Q: What does ML-HSE06+SOC give for the InGaAs (In content 31.25%)–AlAsSb (Sb content 93.75%) heterointerface, strained to GaSb (001) (remark: this method failed a lab check)?
A: The valence band offset E_v(In0.3125Ga0.6875As) − E_v(AlAs0.0625Sb0.9375) is 0.10 eV.

Q: What does ML-HSE06+SOC give for AlAs0.875P0.125/In0.125Al0.875P on GaAs(110) (remark: this method failed a lab check)?
A: The valence band offset E_v(AlAs0.875P0.125) − E_v(In0.125Al0.875P) is 0.27 eV.